Machine-learning estimates, not calculations

ML-estimated HSE06 predicts that Be on Ga's site next to interstitial H in zinc-blende GaAs (F-43m) has a complex binding energy (energy cost of separating the pair) for (Be_Ga-Hᵢ)²⁻ formed from Be_Ga¹⁻ + Hᵢ¹⁻ of -0.12 eV.

ML-HSE06 predicts that In on Hf's site next to Se on O's site in monoclinic HfO2 (P21/c) has a complex binding energy (energy cost of separating the pair) for (In_Hf-Se_O)⁵⁺ formed from In_Hf¹⁻ + Se_O⁶⁺ of 1.99 eV.

ML-HSE06 predicts that the arsenic–cadmium complex (AsB–CdB) in cubic boron monoarsenide (F4̄3m) has a complex binding energy (energy cost of separating the pair) for neutral defects of 1.27 eV.

estimated HSE06 gives the molybdenum–zinc complex (MoAl–ZnAl) in wurtzite aluminium nitride a complex binding energy (energy cost of separating the pair) for neutral defects of 3.13 eV.

surrogate HSE06 predicts that the hydrogen–sodium complex (Hᵢ–Naᵢ) in quartz (silicon(IV) oxide) (P3₂21) has a complex binding energy (energy cost of separating the pair) for (Hᵢ-Naᵢ)²⁺ formed from Hᵢ¹⁺ + Naᵢ¹⁺ of -1.13 eV.

ML-HSE06 predicts that the bismuth–iron complex (Bi_Si–Feᵢ) in diamond cubic elemental silicon (remark: shallow levels aren't counted) has a (1+/0) thermodynamic transition level below the conduction band edge of 0.09 eV.

estimated HSE06 predicts that the arsenic–beryllium complex (AsO–BeGa) in monoclinic gallia (remark: shallow levels aren't counted) has a (0/1-) thermodynamic transition level above the valence band edge of 2.95 eV.

ML-estimated r2SCAN predicts that Ta migration by the interstitial mechanism in ZrO2 (P21/c) (monoclinic, charge +1) has a migration barrier of 2.63 eV.

surrogate HSE06 gives Hf on Al's site next to Nb on Al's site in zinc-blende AlAs (F-43m) (remark: shallow levels aren't counted) a (2+/1+) thermodynamic transition level above the valence band edge of 0.72 eV.

ML-estimated HSE06 gives the barium–tungsten complex (BaIn–WIn) in InGaZnO₄ (indium gallium zinc oxide) (P2/m) (an ordered alloy) (remark: shallow levels aren't counted) a (2+/1+) thermodynamic transition level above the valence band edge of 2.43 eV.

ML-predicted HSE06 predicts that the chlorine–fluorine complex (ClO–FO) in alpha-quartz germanium oxide (P3₁21) (remark: shallow levels aren't counted) has a (2+/0) thermodynamic transition level above the valence band edge of 3.33 eV.

ML-estimated HSE06 gives the aluminum–bromine complex (AlSn–BrO) in rutile tin(IV) oxide (remark: shallow levels aren't counted) a (1+/0) thermodynamic transition level above the valence band edge of 0.81 eV.

ML-HSE06 gives the cadmium–tantalum complex (CdW–TaW) in 2H-tungsten(IV) sulfide (P6₃/mmc) (remark: shallow levels aren't counted) a (1-/2-) thermodynamic transition level above the valence band edge of 0.84 eV.

ML-predicted HSE06 gives the nitrogen–phosphorus complex (NTe–PTe) in ZnTe (zinc telluride) (F4̄3m) a complex binding energy (energy cost of separating the pair) for neutral defects of -0.23 eV.

surrogate HSE06 gives the oxygen–phosphorus complex (ON–PGa) in wurtzite gallium mononitride a complex binding energy (energy cost of separating the pair) for (O_N-P_Ga)³⁺ formed from O_N¹⁺ + P_Ga²⁺ of -1.45 eV.

ML-HSE06 predicts that Ag on Si's site next to Pt on Si's site in 3C-SiC (F-43m) (remark: shallow levels aren't counted) has a (1+/0) thermodynamic transition level above the valence band edge of 0.42 eV.

ML-predicted HSE06 predicts that Ga migration by the interstitial mechanism in In2O3 (Ia-3) (bixbyite, charge +1) has a migration barrier of 1.07 eV.

ML-HSE06 predicts that the phosphorus–phosphorus complex (PN–PSi) in β-trisilicon tetranitride has a complex binding energy (energy cost of separating the pair) for (P_N-P_Si)³⁺ formed from P_N²⁺ + P_Si¹⁺ of -0.42 eV.

ML-predicted HSE06 gives Se on Si's site next to interstitial H in zinc-blende SiGe (F-43m) (an ordered alloy) a complex binding energy (energy cost of separating the pair) for (Se_Si-Hᵢ)⁰ formed from Se_Si¹⁺ + Hᵢ¹⁻ of 0.7 eV.

surrogate HSE06 gives the tellurium–lithium complex (Te_Ge–Liᵢ) in diamond-cubic germanium a complex binding energy (energy cost of separating the pair) for (Te_Ge-Liᵢ)³⁺ formed from Te_Ge²⁺ + Liᵢ¹⁺ of -0.56 eV.

estimated HSE06 predicts that the boron–iron complex (B_Be–Feᵢ) in bromellite (beryllium monoxide) (remark: shallow levels aren't counted) has a (3+/2+) thermodynamic transition level above the valence band edge of 2.82 eV.

ML-predicted r2SCAN predicts that migration of the nickel interstitial in diamond-cubic carbon (Fd3̄m) (doubly positive) has a migration barrier of 1.11 eV.

ML-estimated HSE06 predicts that the arsenic–lutetium complex (AsSc–LuSc) in cubic scandium(III) oxide (remark: shallow levels aren't counted) has a (2+/0) thermodynamic transition level below the conduction band edge of 2.81 eV.

ML-r2SCAN predicts that migration of the palladium interstitial in zircon-type hafnium(IV) silicate (I4₁/amd) (singly positive) has a migration barrier of 0.44 eV.